Properties predicted by machine learning for real and hypothetical materials (not calculations).

* Hg0.3125Zn0.375Cd0.3125S–Si0.625Ge0.25Sn0.125 heterointerface, pseudomorphic on Ge0.9Sn0.1(001): ML-HSE06 + SOC (remark: this method failed a lab check) Ev(Hg0.3125Zn0.375Cd0.3125S) - Ev(Si0.625Ge0.25Sn0.125) -1.2 eV
* Al0.5Ga0.5As0.8125P0.1875/AlAs on Al0.8125Ga0.1875P(001): ML-HSE06 + SOC (remark: this method failed a lab check) Ev(Al0.5Ga0.5As0.8125P0.1875) - Ev(AlAs) 0.2 eV
* Al0.0625Ga0.9375As/AlSb on InP(001): ML-HSE06 + SOC (remark: this method failed a lab check) Ev(Al0.0625Ga0.9375As) - Ev(AlSb) -0.3 eV
* AlGaAs (Al fraction 0.625)–AlGaAs (Al fraction 0.4375) heterointerface, pseudomorphic on InP(001): ML-HSE06 + SOC (remark: this method failed a lab check) Ev(Al0.625Ga0.375As) - Ev(Al0.4375Ga0.5625As) -0.1 eV
* Al0.125Ga0.875As0.375Sb0.625–GeSn (Sn fraction 0.125) heterointerface, pseudomorphic on Zn0.5Mg0.5Se(001): ML-HSE06 + SOC (remark: this method failed a lab check) Ev(Al0.125Ga0.875As0.375Sb0.625) - Ev(Ge0.875Sn0.125) -0.2 eV
* MgS0.875Se0.125/In0.5625Ga0.4375P on GaAs(001): ML-HSE06 + SOC (remark: this method failed a lab check) Ev(MgS0.875Se0.125) - Ev(In0.5625Ga0.4375P) -1.9 eV
* In0.5Ga0.5P/In0.4375Al0.5625As0.1875P0.8125 on Ge(110): ML-HSE06 + SOC (remark: this method failed a lab check) Ev(In0.5Ga0.5P) - Ev(In0.4375Al0.5625As0.1875P0.8125) 0.2 eV
* Ge0.96875Sn0.03125/Si0.96875Ge0.03125 on Si0.5Ge0.5(001): ML-HSE06 + SOC (remark: this method failed a lab check) Ev(Ge0.96875Sn0.03125) - Ev(Si0.96875Ge0.03125) 0.8 eV
* GaAs–In0.5Ga0.5As0.125P0.875 heterointerface, pseudomorphic on In0.75Al0.25As(001): ML-HSE06 + SOC (remark: this method failed a lab check) Ev(GaAs) - Ev(In0.5Ga0.5As0.125P0.875) 0.4 eV
* In0.3125Ga0.6875As0.8125Sb0.1875–MgSeTe (Te fraction 0.0625) heterointerface, pseudomorphic on In0.0625Al0.9375As(001): ML-HSE06 + SOC (remark: this method failed a lab check) Ev(In0.3125Ga0.6875As0.8125Sb0.1875) - Ev(MgSe0.9375Te0.0625) 1.8 eV
* AlAsSb (Sb fraction 0.4375)–In0.5Al0.5As0.5Sb0.5 heterointerface, pseudomorphic on InP(001): ML-HSE06 + SOC (remark: this method failed a lab check) Ev(AlAs0.5625Sb0.4375) - Ev(In0.5Al0.5As0.5Sb0.5) -0.4 eV
* In0.8125Ga0.1875As0.9375P0.0625–SiGe (Ge fraction 0.59375) heterointerface, pseudomorphic on Al0.375Ga0.625P(001): ML-HSE06 + SOC (remark: this method failed a lab check) Ev(In0.8125Ga0.1875As0.9375P0.0625) - Ev(Si0.40625Ge0.59375) 0.1 eV